Estimates, from a fitted model

For each compound: ML-estimated polycrystalline bulk modulus [GPa]; ML-estimated volume per atom [Å^3]
Ba3CuGe12O30Si = 90 13.66
BO3Sr (No. 14) = 71 12.92
Cl9Cs2Re = 10.1 30.2
NNbSiTi = 219 12.55
Br6Cs2S = 13.5 33.8
Fe2NiO13Rb2Re4 = 108 13.81
Ga6Sb = 52 22.1
Eu2GeS5Sr = 46.5 24.6
C2MgO6Sr = 83 11.31
Rb4Zr3Te14 = 23.8 35.4
BaSb3 = 30.7 34.1
CoSe3Zr (No. 148) = 50 21.1
NaCu2HgF7 = 52 12.62
Ti4Mn0.2Co1.8O = 189 13.15
Ca2Fe0.25Cr0.75ReO6 = 181 11.26
Ta0.55W0.45Ge = 202 15.89